the junction between In$_{0.5625}$Al$_{0.125}$Ga$_{0.3125}$P and InAs$_{1-x}$Sb$_{x}$ (x = 0.125) on a (001) GaSb substrate was studied in ML-HSE06+SOC (remark: this method failed a lab check), where its barrier height for electrons going from the first layer to the second layer equals -0.56 eV.
Within ML-HSE06+SOC, the junction between Si$_{1-x}$Ge$_{x}$ (x = 0.78125) and MgSe on a (001) GaAs substrate (remark: this method failed a lab check) is found to have a barrier height for electrons going from the first layer to the second layer of 0.28 eV.
Within ML-HSE06+SOC, In0.5Al0.5P/Al0.75Ga0.25As0.625P0.375 on InP(001) (remark: this method failed a lab check) is found to have a barrier height for electrons going from the first layer to the second layer of -0.08 eV.
Within ML-HSE06+SOC, the junction between In$_{0.9375}$Al$_{0.0625}$As$_{0.875}$Sb$_{0.125}$ and AlAs$_{1-x}$Sb$_{x}$ (x = 0.5) on a (001) GaAs substrate (remark: this method failed a lab check) is found to have a barrier height for electrons going from the first layer to the second layer of 0.59 eV.
the junction between In$_{0.4375}$Ga$_{0.5625}$As$_{0.625}$P$_{0.375}$ and AlP on a (001) GaAs$_{0.375}$Sb$_{0.625}$ substrate was studied in ML-HSE06+SOC (remark: this method failed a lab check), where its barrier height for electrons going from the first layer to the second layer equals 0.09 eV.
the junction between In$_{x}$Al$_{1-x}$As (x = 0.8125) and Cd$_{x}$Mg$_{1-x}$S (x = 0.8125) on a (001) GaAs substrate was studied in ML-HSE06+SOC (remark: this method failed a lab check), where its barrier height for electrons going from the first layer to the second layer equals -0.04 eV.
GaAs0.9375P0.0625/GaAs0.4375P0.5625 on GaAs(001) was studied in ML-HSE06+SOC (remark: this method failed a lab check), where its barrier height for electrons going from the first layer to the second layer equals 0.22 eV.
Hg0.3125Zn0.6875Se/In0.3125Al0.6875As0.5625Sb0.4375 on CdS0.75Se0.25(001) was studied in ML-HSE06+SOC (remark: this method failed a lab check), where its barrier height for electrons going from the first layer to the second layer equals 1.00 eV.
Within ML-HSE06+SOC, the junction between AlAs and In$_{x}$Ga$_{1-x}$P (x = 0.25) on a (001) In$_{0.1875}$Al$_{0.8125}$P substrate (remark: this method failed a lab check) is found to have a barrier height for electrons going from the first layer to the second layer of 0.37 eV.
the junction between In$_{x}$Ga$_{1-x}$N (x = 0.25) and Al$_{x}$Ga$_{1-x}$N (x = 0.9375) on a (0001) GaN substrate was studied in ML-HSE06+SOC (remark: this method failed a lab check), where its barrier height for electrons going from the first layer to the second layer equals 1.72 eV.
the junction between In$_{x}$Ga$_{1-x}$As (x = 0.1875) and Si$_{1-x}$Ge$_{x}$ (x = 0.5625) on a (110) GaAs substrate was studied in ML-HSE06+SOC (remark: this method failed a lab check), where its barrier height for electrons going from the first layer to the second layer equals 0.04 eV.
the junction between MgS$_{1-x}$Se$_{x}$ (x = 0.4375) and GaAs$_{1-x}$P$_{x}$ (x = 0.125) on a (110) GaAs substrate was studied in ML-HSE06+SOC (remark: this method failed a lab check), where its barrier height for electrons going from the first layer to the second layer equals -0.43 eV.
Within ML-HSE06+SOC, the junction between Al$_{0.625}$Ga$_{0.375}$As$_{0.8125}$P$_{0.1875}$ and Zn$_{x}$Mg$_{1-x}$S (x = 0.875) on a (001) GaAs substrate (remark: this method failed a lab check) is found to have a barrier height for electrons going from the first layer to the second layer of -0.13 eV.
the junction between AlP and ZnSe$_{1-x}$Te$_{x}$ (x = 0.3125) on a (110) GaP substrate was studied in ML-HSE06+SOC (remark: this method failed a lab check), where its barrier height for electrons going from the first layer to the second layer equals 0.25 eV.
the junction between In$_{x}$Al$_{1-x}$N (x = 0.125) and GaN on a (0001) Al$_{0.75}$Ga$_{0.25}$N substrate was studied in ML-HSE06+SOC (remark: this method failed a lab check), where its barrier height for electrons going from the first layer to the second layer equals -0.59 eV.
Within ML-HSE06+SOC, the junction between Cd$_{0.375}$Mg$_{0.625}$S$_{0.0625}$Te$_{0.9375}$ and CdSe$_{1-x}$Te$_{x}$ (x = 0.8125) on a (110) InSb substrate (remark: this method failed a lab check) is found to have a barrier height for electrons going from the first layer to the second layer of -0.66 eV.
Within ML-HSE06+SOC, the junction between In$_{0.6875}$Al$_{0.25}$Ga$_{0.0625}$As$_{0.5}$P$_{0.5}$ and InAs$_{1-x}$P$_{x}$ (x = 0.9375) on a (001) In$_{0.625}$Al$_{0.375}$As substrate (remark: this method failed a lab check) is found to have a barrier height for electrons going from the first layer to the second layer of -0.12 eV.
the junction between AlAs$_{1-x}$P$_{x}$ (x = 0.125) and In$_{0.125}$Al$_{0.6875}$Ga$_{0.1875}$As$_{0.875}$P$_{0.125}$ on a (001) GaAs substrate was studied in ML-HSE06+SOC (remark: this method failed a lab check), where its barrier height for electrons going from the first layer to the second layer equals 0.17 eV.
Within ML-HSE06+SOC, the junction between In$_{0.4375}$Ga$_{0.5625}$As$_{0.5}$Sb$_{0.5}$ and In$_{x}$Al$_{1-x}$Sb (x = 0.0625) on a (001) In$_{0.125}$Al$_{0.875}$Sb substrate (remark: this method failed a lab check) is found to have a barrier height for electrons going from the first layer to the second layer of 1.13 eV.
Within ML-HSE06+SOC, In0.3125Ga0.6875As0.375Sb0.625/InP on InP(001) (remark: this method failed a lab check) is found to have a barrier height for electrons going from the first layer to the second layer of -0.09 eV.
the junction between In$_{x}$Ga$_{1-x}$As (x = 0.75) and Al$_{0.4375}$Ga$_{0.5625}$As$_{0.25}$Sb$_{0.75}$ on a (001) AlAs substrate was studied in ML-HSE06+SOC (remark: this method failed a lab check), where its barrier height for electrons going from the first layer to the second layer equals 0.76 eV.
the junction between InAs$_{1-x}$P$_{x}$ (x = 0.875) and Zn$_{0.125}$Mg$_{0.875}$S$_{0.75}$Te$_{0.25}$ on a (001) CdTe substrate was studied in ML-HSE06+SOC (remark: this method failed a lab check), where its barrier height for electrons going from the first layer to the second layer equals 1.00 eV.
Within ML-HSE06+SOC, the junction between In$_{0.625}$Al$_{0.0625}$Ga$_{0.3125}$P and Ge on a (001) GaAs$_{0.8125}$Sb$_{0.1875}$ substrate (remark: this method failed a lab check) is found to have a barrier height for electrons going from the first layer to the second layer of -0.21 eV.
the junction between GaAs$_{1-x}$Sb$_{x}$ (x = 0.5625) and Al$_{x}$Ga$_{1-x}$Sb (x = 0.8125) on a (001) AlP$_{0.5625}$Sb$_{0.4375}$ substrate was studied in ML-HSE06+SOC (remark: this method failed a lab check), where its barrier height for electrons going from the first layer to the second layer equals 0.06 eV.
the junction between In$_{x}$Ga$_{1-x}$As (x = 0.8125) and In$_{0.6875}$Al$_{0.1875}$Ga$_{0.125}$P on a (001) In$_{0.625}$Al$_{0.375}$As substrate was studied in ML-HSE06+SOC (remark: this method failed a lab check), where its barrier height for electrons going from the first layer to the second layer equals 0.70 eV.
In0.1875Al0.8125P/In0.1875Al0.75Ga0.0625P on GaAs(001) was studied in ML-HSE06+SOC (remark: this method failed a lab check), where its barrier height for electrons going from the first layer to the second layer equals 0.02 eV.
Within ML-HSE06+SOC, the junction between Mg$_{x}$Zn$_{1-x}$O (x = 0.25) and Al$_{x}$Ga$_{1-x}$N (x = 0.5625) on a (0001) GaN substrate (remark: this method failed a lab check) is found to have a barrier height for electrons going from the first layer to the second layer of 0.70 eV.
the junction between Ge and Si$_{1-x}$Ge$_{x}$ (x = 0.84375) on a (110) Ge substrate was studied in ML-HSE06+SOC (remark: this method failed a lab check), where its barrier height for electrons going from the first layer to the second layer equals -0.01 eV.
Al0.5Ga0.5As0.5625P0.4375/AlP on Al0.375Ga0.625P(110) was studied in ML-HSE06+SOC (remark: this method failed a lab check), where its barrier height for electrons going from the first layer to the second layer equals -0.23 eV.
In0.8125Ga0.1875P/Al0.375Ga0.625As0.375Sb0.625 on InP(001) was studied in ML-HSE06+SOC (remark: this method failed a lab check), where its barrier height for electrons going from the first layer to the second layer equals 0.57 eV.
Within ML-HSE06+SOC, the junction between MgS$_{1-x}$Se$_{x}$ (x = 0.125) and In$_{0.3125}$Al$_{0.6875}$As$_{0.25}$Sb$_{0.75}$ on a (001) In$_{0.0625}$Al$_{0.9375}$Sb substrate (remark: this method failed a lab check) is found to have a barrier height for electrons going from the first layer to the second layer of 0.09 eV.
Within ML-HSE06+SOC, the junction between Zn$_{x}$Cd$_{1-x}$Se (x = 0.625) and Cd$_{x}$Mg$_{1-x}$S (x = 0.3125) on a (110) Al$_{0.375}$Ga$_{0.625}$As substrate (remark: this method failed a lab check) is found to have a barrier height for electrons going from the first layer to the second layer of 0.40 eV.